Estimates for ideal, clean interfaces

1. P6/mmm SrPd5(0001) on Pnma Cr3C(010): estimated r2SCAN+rVV10 work of separation 5.15 J/m²
2. C2/c SrGa4O7(001) on R-3c PrAlO3(11-20): estimated r2SCAN+rVV10 work of separation 1.82 J/m²
3. Cmcm Pd3S(111) on Fm-3m NaI(100): estimated r2SCAN+rVV10 (remark: this method failed a lab check: work of separation) work of separation 0.77 J/m²
4. cubic RuSi(110) with a cubic KBr(100) overlayer: estimated r2SCAN+rVV10 work of separation 0.36 J/m²
5. cubic BaO(100) with a hexagonal Zr$_3$Al$_3$C$_5$(0001) overlayer: estimated r2SCAN+rVV10 (remark: this method failed a lab check: work of separation) work of separation 0.98 J/m²
6. tetragonal Ta$_5$Ge$_3$(110) with a tetragonal TiAl$_3$(101) overlayer: estimated r2SCAN+rVV10 work of separation 4.28 J/m²
7. cubic Cs(100) with a cubic NbN(100) overlayer: estimated r2SCAN+rVV10 work of separation 0.56 J/m²
8. tetragonal WSi$_2$(101) with a cubic Li(100) overlayer: estimated r2SCAN+rVV10 work of separation 2.31 J/m²
9. F-43m TiPtSn(110) on F-43m BN(110): estimated r2SCAN+rVV10 work of separation 1.44 J/m²
10. Pm-3m ScPt(111) on Cmcm LaRh(010): estimated r2SCAN+rVV10 work of separation 2.26 J/m²
11. tetragonal LuPO$_4$(100) with a trigonal HfTe$_2$(0001) overlayer: estimated r2SCAN+rVV10 (remark: this method failed a lab check: work of separation) work of separation 0.3 J/m²
12. monoclinic PbTi$_3$O$_7$(100) with a tetragonal Zr$_5$Te$_4$(100) overlayer: estimated r2SCAN+rVV10 (remark: this method failed a lab check: work of separation) work of separation 1.01 J/m²